Within ML-r2SCAN meta-GGA, Ge4 N10 Sc2 Ta1 Ti1 (#8) is found to have a cohesive energy (E_coh) of 5.6 eV/atom.

Nb3InAs2 (P63/mmc) was studied in ML-r2SCAN meta-GGA, where its volume-specific absorption cross-section σ_abs/V of a small sphere in H₂O (700–1350 nm) equals 4.4 μm²/μm³.